Approximate values from a learned model for real and hypothetical materials (not first-principles results).

- Mg9NbTeO14 (#2): ML-PBEsol+U high-frequency relative permittivity 3.9